Rough figures, taken from calculations and perturbed at random

rutile GeO2, diffusion of interstitial vanadium, q=+2, unpaired electrons: 3 by approximate DFT (r2SCAN) => migration energy along [0 0 1] 1.77 eV
wurtzite ZnO, diffusion of interstitial bromine, q=+1 by approximate DFT (r2SCAN) (remark: In r2SCAN a form with the displaced host atom further from the guest, or the host further rearranged, lies up to 0.2 eV below the lowest compact form) => migration energy for two-dimensional diffusion in the (0 0 1) plane 0.61 eV